A fitted model's guesses for materials that may not exist (not simulated directly).

* BaMn3O6 in C2: ML-DFT (r2SCAN) hole mass 5.1 m_e
* LiCu(SeO$_{4}$)(OH) in P2$_{1}$/m, No. 11: ML-DFT (r2SCAN) hole mass 9.1 m_e
* B$_{23}$H$_{22}$BrN$_{3}$O$_{3}$ in P1, No. 1: ML-r2SCAN+rVV10 hole mass 18.6 m_e
* Ba$_{2}$RuSeO$_{4}$ in P$\bar{1}$, No. 2: ML-r2SCAN+rVV10 hole mass 6.4 m_e
* C$_{12}$H$_{15}$FN$_{2}$O$_{4}$ in C2, No. 5: ML-r2SCAN+rVV10 hole mass 10.6 m_e
* La$_{2}$HgSeSF$_{4}$ in R$\bar{3}$m, No. 166: ML-DFT (r2SCAN) hole mass 1.61 m_e
* Al$_{18}$Zn$_{11}$In$_{3}$Te$_{12}$RhO$_{32}$ in Cmcm, No. 63: ML-DFT (r2SCAN) hole mass 2.12 m_e
* CsSrHf$_{6}$N$_{9}$ in P312, No. 149: ML-DFT (r2SCAN) hole mass 1.12 m_e
* Lu2ZnCrO6 in P-42m: ML-r2SCAN+U hole mass 5.1 m_e
* CrGeS$_{3}$ in P2$_{1}$/m, No. 11: ML-r2SCAN+rVV10 hole mass 1.04 m_e
* Sr$_{2}$SBr$_{2}$ in Ibam, No. 72: ML-r2SCAN, averaged at 300 K, over all directions mean hole mass 2.02 mₑ
* tetragonal NH4ReS4 in I4_1/a, #88: ML-r2SCAN+rVV10 hole mass 3.7 m_e